# Properties predicted by machine learning (not first-principles results)

We ran ML-DFT-r2SCAN on SrPd4Ga6 [P21/c] and found that its E_f is -0.62 eV/atom.

We ran ML-r²SCAN+rVV10 on triclinic Na4P2Se6 [No. 1] and found that its E_f is -0.82 eV/atom.

When tetragonal AlTi3O8 [No. 115] is calculated with ML-r²SCAN+U, the E_f is -3.06 eV/atom.

When monoclinic CsRb3In4Br24 [No. 9] is calculated with ML-r²SCAN+rVV10, the E_f is -1.01 eV/atom.